| Crystal | Method | Contact potential difference Φ(film) − Φ(substrate) [eV] |
|---|---|---|
| P63/mmc Tl(10-11) on Fm-3m DyH2(110), fit 3 | ML-r2SCAN+rVV10 | 1.71 |
| BaNb7O9(001) on Co2B(110) | ML-r2SCAN+rVV10 | -1.76 |
| LaMg(111) on IrGe4(0001) | ML-r2SCAN+rVV10 | -2.13 |
| Zr9S2(001) on Yb(100) | ML-r2SCAN+rVV10 | 1.00 |